spinel cadmium thioindate; ML-HSE06 with spin-orbit coupling where it matters, averaged at 300 K, over all directions; average effective mass of holes with the HSE06 hybrid functional 1.3 m_0